Machine-learning estimates, not calculations

## FeAl₃Si₂(001)/magnesium(10-11)
ML-r²SCAN+rVV10 results
work per unit area to separate the interface into two free surfaces: 1.9 J m⁻²

## ditantalum silicide (112) (CuAl2 type)/cobalt(0001) interface
ML-r²SCAN+rVV10 results
remark: this method has passed no lab check, and failed one on pairs that react
reversible work per unit area to separate the interface into two free surfaces: 4.4 J m⁻²

## Ta-terminated tantalum nitride (0001) (tungsten carbide structure)/cobalt aluminide (110) interface
ML-r²SCAN+rVV10 results
remark: this method has passed no lab check, and failed one on pairs that react
reversible work per unit area to separate the interface into two free surfaces: 5.1 J m⁻²

## CaMg₂Bi₂(10-11)/potassium sulfide (111)
ML-r²SCAN+rVV10 results
work per unit area to separate the interface into two free surfaces: 0.4 J m⁻²

## diplatinum silicide (112)/SrNb₄O₆(001)
ML-r²SCAN+rVV10 results
work per unit area to separate the interface into two free surfaces: 1.9 J m⁻²

## thorium silicate (100)/gadolinium vanadate (100)
ML-r²SCAN+rVV10 results
work per unit area to separate the interface into two free surfaces: 1.8 J m⁻²

## Co₂AlSi₂(11-20)/Ti₅Si₄(101)
ML-r²SCAN+rVV10 results
work per unit area to separate the interface into two free surfaces: 3.2 J m⁻²

## PdCu₃(100)/Y₃TaO₇(010)
ML-r²SCAN+rVV10 results
remark: this method failed a lab check: work of separation
work per unit area to separate the interface into two free surfaces: 1 J m⁻²

## titanium diboride (10-12)/dihafnium sulfide (10-12)
ML-r²SCAN+rVV10 results
work per unit area to separate the interface into two free surfaces: 3.9 J m⁻²

## Pm-3m SrTl(111) on P2/c ScTaO4(110)
ML-r²SCAN+rVV10 results
remark: this method failed a lab check: work of separation
work per unit area to separate the interface into two free surfaces: 1.3 J m⁻²

## P21/c Pt5Se4(001) on Pbam Bi2Al4O9(010)
ML-r²SCAN+rVV10 results
remark: this method failed a lab check: work of separation
work per unit area to separate the interface into two free surfaces: 0.3 J m⁻²

## CuAl(001)/YCu₅(10-10)
ML-r²SCAN+rVV10 results
work per unit area to separate the interface into two free surfaces: 2.8 J m⁻²

## Im-3m Nb(100) on Fd-3m LaRu2(111)
ML-r²SCAN+rVV10 results
work per unit area to separate the interface into two free surfaces: 3.6 J m⁻²

## cobalt monosilicide (110)/LuIr₂(110)
ML-r²SCAN+rVV10 results
work per unit area to separate the interface into two free surfaces: 4.1 J m⁻²

## Nb₃Pt(110)/PrMg₂(110)
ML-r²SCAN+rVV10 results
work per unit area to separate the interface into two free surfaces: 3.4 J m⁻²

## vanadium nitride (100)/hexagonal cobalt(10-10)
ML-r²SCAN+rVV10 results
work per unit area to separate the interface into two free surfaces: 2.9 J m⁻²

## R-3m Sr2NI(0001) on C2/c CaAl4O7(110)
ML-r²SCAN+rVV10 results
work per unit area to separate the interface into two free surfaces: 0.4 J m⁻²

## Cmcm HfSi2(021) on Pnma CaSnO3(001)
ML-r²SCAN+rVV10 results
remark: this method failed a lab check: work of separation
work per unit area to separate the interface into two free surfaces: 2 J m⁻²

## Ni₃Ge(111)/NbGa₃(101)
ML-r²SCAN+rVV10 results
work per unit area to separate the interface into two free surfaces: 3.2 J m⁻²

## Cr₃C(010)/yttrium orthoaluminate (110)
ML-r²SCAN+rVV10 results
remark: this method failed a lab check: work of separation
work per unit area to separate the interface into two free surfaces: 2.5 J m⁻²

## cesium hexafluorogermanate (110)/NiSi₃P₄(100)
ML-r²SCAN+rVV10 results
work per unit area to separate the interface into two free surfaces: 0.2 J m⁻²

## SrSn(001)/cadmium cyanamide (11-20)
ML-r²SCAN+rVV10 results
remark: this method failed a lab check: work of separation
work per unit area to separate the interface into two free surfaces: 1.1 J m⁻²

## Pa-3 CuS2(100) on P4/mmm CoPt(100)
ML-r²SCAN+rVV10 results
work per unit area to separate the interface into two free surfaces: 2.7 J m⁻²

## magnesium bromide (0001)/potassium antimonide (0001)
ML-r²SCAN+rVV10 results
work per unit area to separate the interface into two free surfaces: 0.2 J m⁻²